Approximate values from a learned model for possibly hypothetical materials (not first-principles results):

formula  space group  method  bulk modulus [GPa]
NiCoNb  No. 74  ML-DFT (r2SCAN)  210